At the ML-r²SCAN+rVV10 level, C14F12CdN4O5S2 (space group C2/c) shows an electron effective mass of 7.6 mₑ. At the ML-r²SCAN level, BaAl2Pd3O4N4 (space group Cmc21) shows an electron effective mass of 1.42 mₑ. According to ML-r²SCAN, Sr8Ca4NdOsO16 (space group C2/c) has an electron effective mass of 9.3 mₑ. According to ML-r²SCAN+rVV10, KAs2H16C12N2 (space group C2/c) has an electron effective mass of 3.6 mₑ. According to ML-r²SCAN+rVV10, K5OBr2Cl (space group Immm) has an electron effective mass of 0.46 mₑ. According to ML-r²SCAN, CsAlF4 (caesium tetrafluoroaluminate) (space group P-3) has an electron effective mass of 0.50 mₑ. At the ML-r²SCAN+rVV10 level, Ca2MnTe3 (space group Cmcm) shows an electron effective mass of 0.61 mₑ. According to ML-r²SCAN, KYbMo2O8 (space group P3) has an electron effective mass of 48 mₑ. At the ML-r²SCAN level, Zn3Cd6FeSe3S7 (space group R3m) shows an electron effective mass of 1.48 mₑ. At the ML-r²SCAN+rVV10, without spin-orbit coupling, over all directions level, Mg2HgSe3 (space group Cc) shows an electron effective mass of 0.183 mₑ. At the ML-r²SCAN level, CsLiWO4 (lithium cesium tungstate) (space group Cc) shows an electron effective mass of 1.50 mₑ. At the ML-r²SCAN+rVV10 level, LiPb2InBr6 (space group R3) shows an electron effective mass of 1.07 mₑ. According to ML-r²SCAN+rVV10, Be5Ga2Te4Se5 (space group C2/m) has an electron effective mass of 0.49 mₑ. At the ML-r²SCAN+U level, Cr6MoPd2O19 (space group P1) shows an electron effective mass of 9.9 mₑ. At the ML-r²SCAN level, YCdFeS4 (space group Imma) shows an electron effective mass of 2.9 mₑ. According to ML-r²SCAN, NaB2BaF8 (space group P2/m) has an electron effective mass of 0.83 mₑ. At the ML-r²SCAN level, CuBeRuO4 (space group Imma) shows an electron effective mass of 2.26 mₑ. At the ML-r²SCAN level, Ge5Y17O23(AsO4)5 (space group Cm) shows an electron effective mass of 1.37 mₑ. At the ML-r²SCAN level, K2UPuO6 (space group Fm-3m) shows an electron effective mass of 9.2 mₑ. At the ML-r²SCAN+rVV10 level, Gd2(SO4)(OH)3F·6H2O (space group C2/c) shows an electron effective mass of 21.3 mₑ. According to ML-r²SCAN+rVV10, C3H7N3O3S (space group P21/c) has an electron effective mass of 5.9 mₑ. According to ML-r²SCAN+rVV10, CsKWS4 (space group P21/m) has an electron effective mass of 1.56 mₑ. At the ML-r²SCAN level, Ca3B2N4 (space group Pnnm) shows an electron effective mass of 0.51 mₑ. At the ML-r²SCAN+rVV10 level, Sr4BiAsBr2 (space group P2/m) shows an electron effective mass of 0.38 mₑ.